{"formula": "Mg in Ni at 700 K", "xc": "ML-r²SCAN", "Gibbs free energy of grain boundary segregation [eV]": -0.56}
{"formula": "Cd in Mo at 800 K", "xc": "ML-r²SCAN", "Gibbs free energy of grain boundary segregation [eV]": -0.98}
{"formula": "Al in Mo at 400 K", "xc": "ML-r²SCAN", "Gibbs free energy of grain boundary segregation [eV]": -0.26}
{"formula": "solid solution of chlorine in silver at a temperature of 600 K", "xc": "ML-r²SCAN", "Gibbs free energy of grain boundary segregation [eV]": -0.49}
{"formula": "solid solution of yttrium in aluminum at a temperature of 800 K", "xc": "ML-r²SCAN", "Gibbs free energy of grain boundary segregation [eV]": -0.91}
{"formula": "solid solution of yttrium in cobalt at a temperature of 700 K", "xc": "ML-r²SCAN", "Gibbs free energy of grain boundary segregation [eV]": -1.50}
{"formula": "In in Au at 600 K", "xc": "ML-r²SCAN", "Gibbs free energy of grain boundary segregation [eV]": -0.25}
{"formula": "La in Ni at 650 K", "xc": "ML-r²SCAN", "Gibbs free energy of grain boundary segregation [eV]": -2.20}